Ga2Zr2Mg (Immm, no. 71) by ML-r2SCAN -> lowest plasmon energy 15.2 eV